# Surrogate-model predictions for materials that may not exist

1. orthorhombic Y-Co-Al compound Y₆CoAl₂ (space group Imm2): ML-r2SCAN meta-GGA plasmonic quality factor −ε1/ε2 at 633 nm 0.07
2. orthorhombic Ba₄Ga₄CoPt₆Rh₄ (space group Pmma): ML-r2SCAN meta-GGA plasmonic quality factor −ε1/ε2 at 633 nm 0.10